Source of all values: a machine-learned model estimating the named method's output, not calculations or measurements. Some random noise has been added.

Next is SiGe, ordered as zinc blende (the real alloy is random) containing an interstitial Cu atom and Nb occupying one Si site as nearest neighbours, where ML-HSE06 puts the binding energy (energy released when two neutral defects form a neutral pair) at about 2.5 eV.
Method: ML-HSE06; property: binding energy; structure: a substitutional Na atom as a nearest neighbour of Na at an interstitial site in Ge (Fd-3m) (remark: all defects neutral); value: 1.8 eV.
The incremental binding energy (separate cluster and interstitial minus the combined complex, all neutral) obtained with ML-HSE06 for the vacancy-centred BiV cluster in Si after capturing a single Nb interstitial is 2.57 eV.
The ML-HSE06 value of the binding energy (drop in energy from two distant neutral defects to one neutral pair) for the first-neighbour pair formed by Be occupying one Si site and Cu at a site normally held by Si in SiGe, ordered as zinc blende (the real alloy is random) is 0.5 eV.
Density functional theory with ML-HSE06 puts the defect-pair binding energy for a defect pair in SiGe (F-43m) with an extra F atom between lattice sites next to one Ni atom in an interstitial position (remark: all defects neutral) at 0.93 eV.
For Hf at an interstitial site held at the vacancy-dopant cluster As3V in Ge (remark: all defects neutral), the incremental interstitial binding energy at the ML-HSE06 level of theory is 2.6 eV.
When vanadium at a site normally held by Si as a nearest neighbour of Ba substituting for Si in silicon is treated with ML-HSE06, the defect-pair binding energy (all species neutral, positive for attraction) is about 2.9 eV.
With exchange and correlation described by ML-HSE06, the neutral-state binding energy for O at a site normally held by Si paired with interstitial N at nearest-neighbour distance in SiGe (F-43m) is 1.4 eV.
In ML-HSE06, the interstitial detachment energy (cost of moving the added interstitial far from the cluster, all species neutral) associated with one Pt atom in an interstitial position attached to the dopant-decorated vacancy C4V in silicon is 1.0 eV.
The ML-HSE06 value of the complex binding energy (sum of the two neutral formation energies minus that of the neutral pair) for Co occupying one Ge site paired with the Ti interstitial at nearest-neighbour distance in Ge is 2.6 eV.
Going by ML-HSE06, the binding energy (neutral pair relative to its separate neutral parts, positive if bound) for Ni at an interstitial site as a nearest neighbour of Pd occupying one Ge site in SiGe (F-43m) should be 1.8 eV.
According to ML-HSE06, the pairwise binding energy for the Na-on-Ge substitution immediately neighbouring interstitial Na in Ge (Fd-3m) (remark: all defects neutral) equals 1.6 eV.
The predicted pair binding energy for Si (Fd-3m) with Au occupying one Si site sitting right next to an extra Zn atom between lattice sites (remark: all defects neutral), using ML-HSE06, is about 1.7 eV.
Using ML-HSE06, we find that the total binding energy (energy released on assembling the neutral cluster from isolated neutral defects) for a dopant-vacancy complex of composition N2CV in Ge (Fd-3m) is 3.31 eV.
Density functional theory with ML-HSE06 puts the neutral complex binding energy for a pair of adjacent defects in SiGe, ordered as zinc blende (the real alloy is random) comprising N at an interstitial site and a single Hf interstitial at 2.75 eV.
What does ML-HSE06 give for the pair dissociation energy (energy needed to split the neutral pair into isolated neutral defects) of an extra Ag atom between lattice sites next to Zn occupying one Si site in SiGe? 1.74 eV.
